Machine-learning estimates, not calculations

ScPt3(111)/Re(0001) by ML-estimated r2SCAN+rVV10 => ideal work of separation 5.07 J/m2
Co2FeAl(110)/cubic ZrO2(110) by ML-estimated r2SCAN+rVV10 (remark: this method failed a lab check: work of separation) => ideal work of separation 1.51 J/m2